{"formula": "junction between β-Al0.75Ga1.25O3 and β-AlGaO3, coherently strained to (001)-oriented β-Al0.75In0.5Ga0.75O3", "xc": "an ML model of a dielectric-dependent hybrid + SOC", "remark": "this method failed a lab check", "conduction band offset Ec(β-AlGaO3) − Ec(β-Al0.75Ga1.25O3) [eV]": 0.3}
{"formula": "SiO2(101) [P4_12_12] with a PtO2(110) overlayer", "xc": "ML-r²SCAN+rVV10 with HSE06 band edges", "valence band offset Ev(PtO2) − Ev(SiO2) [eV]": 1.5}
{"formula": "B20 RhSn(110)", "xc": "ML-r2SCAN", "γ_surf [J m⁻²]": 1.2}
{"formula": "Zr4NbZn7", "sg": "Pmma, no. 51", "xc": "ML-r2SCAN", "plasma energy [eV]": 2.5}
{"formula": "Na2Ca4Ga2Si5", "sg": "Cmmm, no. 65", "xc": "ML-r2SCAN", "G-modulus [GPa]": 33}
{"formula": "Zr2Pt2C3", "sg": "P6_3/mmc, no. 194", "xc": "ML-r2SCAN", "compression modulus [GPa]": 240}
{"formula": "La3O4Br", "sg": "Cmcm, no. 63", "xc": "ML-r2SCAN", "electron effective mass m* [m0]": 0.6}
{"formula": "Mn2AuAlSe4(001)", "sg": "I-42m, no. 121", "case": "from the bulk band edges", "xc": "ML-r²SCAN+rVV10", "ionization potential (IP) [eV]": 6.6}
{"formula": "DyYMgS4", "sg": "R3", "xc": "ML-HSE06", "optical dielectric constant": 5.2}
{"formula": "TiFeSn4P2O14", "sg": "Pma2", "case": "(111) surface", "xc": "ML-r²SCAN+U", "γ_surf [J m⁻²]": 0.5}
{"formula": "NaBiGeS4(110)", "sg": "P4/nnc, no. 126", "xc": "ML-r²SCAN+rVV10", "γ_surf [J m⁻²]": 0.3}
{"formula": "Tm2MgTe", "sg": "I4_1/amd, no. 141", "xc": "ML-HSE06", "remark": "4f levels left out", "estimated energy gap [eV]": 0.0}
{"formula": "amorphous 74SiO2–13.3P2O5–10.4SrO–2.3La2O3 (mol%)", "xc": "ML-r²SCAN with HSE06's shift", "remark": "a learned potential made the glass; this method failed a lab check", "estimated Tauc gap energy ET [eV]": 7.0}
{"formula": "barium hexathiodiphosphate(IV)", "sg": "P2_1/c, no. 14", "case": "(011)-oriented surface, from the bulk band edges", "xc": "ML-r2SCAN", "ionization potential (IP) [eV]": 5.7}
{"formula": "VCd6B32N31", "sg": "Cmmm, no. 65", "xc": "ML-r2SCAN", "G-modulus [GPa]": 68}
{"formula": "Sc3In on GaAs(110)", "xc": "ML-r²SCAN with HSE06 band edges", "remark": "this method failed a lab check", "electron Schottky barrier [eV]": 0.4}
{"formula": "VO(BO3)", "sg": "P3", "case": "neutral O vacancy, O-rich", "xc": "ML-r²SCAN+U", "energy of formation [eV]": 3.0}
{"formula": "Ag(001) coating on Mg-ended KMgF3(001) (cubic perovskite structure)", "xc": "ML-r²SCAN+rVV10", "remark": "this method failed a lab check", "work of separation [J m⁻²]": 0.5}
{"formula": "Cr2FeAgPt4", "sg": "Pmmm, no. 47", "xc": "ML-r2SCAN", "plasma energy [eV]": 3.8}
{"formula": "Pt3Se4", "sg": "R-3m, no. 166", "xc": "ML-r²SCAN+rVV10", "ΔEf [eV/atom]": -0.4}
{"formula": "amorphous 56.1TeO2–26.6Ta2O5–17.3La2O3 (mol%)", "xc": "ML-r²SCAN+rVV10", "remark": "a learned potential made the glass", "energy of formation [eV/atom]": -2.5}
{"formula": "amorphous Hf80Nb14Al6 oxynitride with 13% N", "xc": "ML-r2SCAN", "remark": "a learned potential made the glass", "static dielectric constant": 21}
{"formula": "junction between β-Al0.5Ga1.5O3 and β-In0.5Ga1.5O3, coherently strained to (001)-oriented β-In0.25Ga1.75O3", "xc": "an ML model of a dielectric-dependent hybrid + SOC", "remark": "this method failed a lab check", "valence band offset Ev(β-Al0.5Ga1.5O3) − Ev(β-In0.5Ga1.5O3) [eV]": 0.0}
{"formula": "PtMgBe2", "sg": "Fm-3m", "case": "(100) surface", "xc": "ML-r2SCAN", "work function Φ [eV]": 3.6}
{"formula": "bismuth orthotantalate", "sg": "Pnna, no. 52", "case": "W-for-Ta substitution", "xc": "ML-DD-RSH-CAM", "remark": "further charges may be stable", "ε(0/+) − Ev [eV]": 3.8}
{"formula": "ordered P2Se1.5S1.5", "sg": "Pbcn, no. 60", "xc": "ML-r²SCAN+rVV10", "ΔEf [eV/atom]": 0.0}
{"formula": "Zr5Zn10Co3H2", "sg": "P2/m, no. 10", "xc": "ML-r2SCAN", "G-modulus [GPa]": 60}
{"formula": "junction between In0.1875Ga0.8125As0.6875P0.3125 and GaAs0.6875P0.3125, coherently strained to (110)-oriented Ge", "xc": "ML-HSE06 + SOC", "remark": "this method failed a lab check", "valence band offset Ev(In0.1875Ga0.8125As0.6875P0.3125) − Ev(GaAs0.6875P0.3125) [eV]": 0.0}
{"formula": "VCoRuAl(111)", "sg": "F-43m, no. 216", "xc": "ML-RPBE", "E_ads of CO (RPBE) [eV]": -1.8}
{"formula": "CsSrTlSe3", "sg": "R-3, no. 148", "xc": "ML-r2SCAN", "compression modulus [GPa]": 22}
{"formula": "vanadium(II) sulfide", "sg": "P2_1/m, no. 11", "case": "temperature: 300", "xc": "ML-r²SCAN+rVV10", "average lattice thermal conductivity κL at 300 K without isotope scattering (Boltzmann transport equation, r2SCAN) [W/mK]": 17}
{"formula": "Pnma PdSi(101) on I41/amd YVO4(110)", "xc": "ML-r²SCAN+rVV10 with HSE06 band edges", "remark": "this method failed a lab check", "electron Schottky barrier [eV]": 0.4}